Machine-learning estimates, not calculations

We ran ML-predicted r2SCAN+rVV10 on hexagonal Mo2GaC(10-10) on an orthorhombic BaZnOS(110) substrate (remark: this method failed a lab check: work of separation) and found that its W_sep is 1.54 J m-2. When P63/mmc Tm(10-11) on Fm-3m NiSi2(111) is calculated with ML-predicted r2SCAN+rVV10, the W_sep is 3.56 J m-2. When β-Ta2N(10-10) on a hexagonal LaZn5(0001) substrate is calculated with ML-predicted r2SCAN+rVV10, the W_sep is 2.97 J m-2. We ran ML-predicted r2SCAN+rVV10 on rhombohedral TlErS2(0001) on a monoclinic LaNbO4(22-1) substrate and found that its W_sep is 0.31 J m-2. We ran ML-predicted r2SCAN+rVV10 on Fm-3m Pd(100) on P-3m1 CaMg2Sb2(0001) (remark: this method failed a lab check: work of separation) and found that its W_sep is 2.45 J m-2. We ran ML-predicted r2SCAN+rVV10 on cubic SrTl(111) on a cubic RbAu(110) substrate (remark: this method failed a lab check: work of separation) and found that its W_sep is 0.84 J m-2. When CsCl-type HoMg(110) on a hexagonal Dy(0001) substrate is calculated with ML-predicted r2SCAN+rVV10, the W_sep is 2.04 J m-2. When rhombohedral CdCN2(01-12) on a half-Heusler TmNiSb(110) substrate is calculated with ML-predicted r2SCAN+rVV10, the W_sep is 1.25 J m-2. When cubic LaZn(110) on a cubic NiMnSb(110) substrate is calculated with ML-predicted r2SCAN+rVV10, the W_sep is 2.23 J m-2. We ran ML-predicted r2SCAN+rVV10 on Pm-3m MgAu(100) on Fm-3m RbI(100) (remark: this method failed a lab check: work of separation) and found that its W_sep is 0.44 J m-2. When tetragonal CrO2(101) on a β-Co(100) substrate is calculated with ML-predicted r2SCAN+rVV10, the W_sep is 2.69 J m-2. When PdSi(011) (MnP type) with a Mg(0001) overlayer is calculated with ML-predicted r2SCAN+rVV10 (remark: this method has passed no lab check, and failed one on pairs that react), the W_sep is 1.99 J m-2.